Neither calculated nor measured, every value below is a machine-learned model's estimate of what the named method would find. Some random noise has been added.

For reference, the ML-predicted HSE06 neutral-pair binding energy for Bi substituting for Ge paired with a single Al atom replacing Ge at nearest-neighbour distance in germanium is 1.1 eV.
The ML-predicted r2SCAN value of the relaxed separation work for the Ag(111)/PtCoO2(01-12) (delafossite structure) junction incorporating B at a dose of 2.3e14 cm^-2 (remark: not checked against measurements) is about 0.7 J/m².
ML-predicted r2SCAN | C on the Si sublattice at the Si(001) face beneath a layer of Pt2Ge (Fe2P type) (remark: an idealized interface) | segregation energy (minimum dopant energy over interface sites minus its energy within the semiconductor) | -0.9 eV
If you need the interface segregation energy (lowest-energy interface site minus semiconductor bulk site) for substitutional Ga placed at the Zr3Cu4Si2-on-Si(110) interface (remark: an idealized interface), ML-predicted r2SCAN gives -0.52 eV.
When Fe at a site normally held by W as a nearest neighbour of a single B interstitial in bulk 2H-WS2 is treated with ML-predicted HSE06, the neutral binding energy (referenced to the two isolated neutral defects, positive if pairing is favoured) is 3.1 eV.
For reference, the ML-predicted r2SCAN best-site segregation energy for one Hf atom in an interstitial position at the boundary between Ge(001) and a film of amorphous Ho0.7Si0.3O1.41N0.16 (remark: an idealized interface; a learned potential made the glass) is -8.0 eV.
We report the ML-predicted HSE06 pairwise binding energy for an extra Cl atom between lattice sites and a vacancy on the Al sublattice in adjacent positions in the rhombohedral LaAlO3 lattice (remark: all defects neutral) as 4.1 eV.
Q: What is the ML-predicted HSE06 pairwise binding energy for one As atom in place of a host Ti atom directly beside Nb at an interstitial site in anatase TiO2 (remark: all defects neutral)? A: about 1.39 eV.
Entry for the O interstitial directly beside Zn on the Si sublattice in orthorhombic Si2N2O: ML-predicted HSE06 pairing energy (isolated neutral defects minus neutral pair, positive if bound) = 1.9 eV.
In ML-predicted r2SCAN, the segregation energy per atom (most stable interface position minus a position inside the semiconductor) associated with interstitial Pt at the PtGa2/Si(111) interface (remark: an idealized interface) is about -1.4 eV.
Applied to the vacancy-centred Sn4V cluster in silicon, ML-predicted HSE06 gives the full dissociation energy (cost of separating the cluster into a vacancy and individual dopants, all neutral) as 3.5 eV.
The relaxed film-substrate work of separation obtained with ML-predicted r2SCAN+rVV10 for the interface between Co(0001) and Ti-ended PbTiO3(100) (tetragonal perovskite structure) containing P impurities at 1.2e15 cm⁻² (remark: this method failed a lab check: a work of adhesion's change between two substrates) is about 0.5 J/m².
Applied to Au(001)/rock salt-type TiN(001) with 1.0e15 Cl atoms per square centimetre between film and substrate (remark: this method has passed no lab check, and failed one on pairs that react), ML-predicted r2SCAN+rVV10 gives the film-substrate work of separation (including relaxation, with the impurity remaining on the surface where it is more stable) as 0.5 J/m2.
If ML-predicted r2SCAN is used for the Ru interstitial at the interface of Si(110) with an overlayer of Y (hcp) (remark: an idealized interface), the resulting dopant segregation energy is -3.4 eV.
The ML-predicted r2SCAN number for the film-substrate work of separation (including relaxation, with the impurity remaining on the surface where it is more stable) of the Na(110)/B-ended aluminium diboride-type ZrB2(0001) interface after the addition of 6.4 atoms/nm² of Si (remark: not checked against measurements) is about 1.17 J/m2.
The table lists the ML-predicted r2SCAN work of separation (relaxed separated slabs minus the joined interface, per unit area, with the impurity on its preferred side) for an overlayer of Sn(100) on lithium niobate-type LiTaO3(11-20) with 4.9e14 atoms/cm² of B at the buried interface (remark: not checked against measurements) as 0.4 J/m2.
Estimated relaxed work of separation for LaGaO3(120) (orthorhombic perovskite structure) covered first with a sheet density of 5.4e14 S atoms per cm² and then with Sn(100) (remark: not checked against measurements) (ML-predicted r2SCAN): 0.69 J/m².
